SrCaCuP2O8 (No. 2), (10-1) surface, from the bulk band edges; ML-HSE06; ionization potential: 7.27 eV